Machine-learning estimates, not calculations

[ML-predicted r²SCAN+rVV10] CaCrO4(110) (I41/amd) covered by PtS(110) (P42/mmc): work of separation = 0.6 J m-2
[ML-predicted r²SCAN+rVV10] InP(111)B (F-43m) covered by TlSe(100) (I4/mcm): work of separation = 0.9 J m-2
[ML-predicted r²SCAN+rVV10] Cu2CdSiTe4(001) (I-42m) covered by TmTl(110) (Pm-3m) (remark: this method failed a lab check: work of separation): work of separation = 1.4 J m-2
[ML-predicted r²SCAN+rVV10] YPO4(110) (I41/amd) covered by IrO2(100) (P42/mnm) (remark: this method failed a lab check: work of separation): work of separation = 1.3 J m-2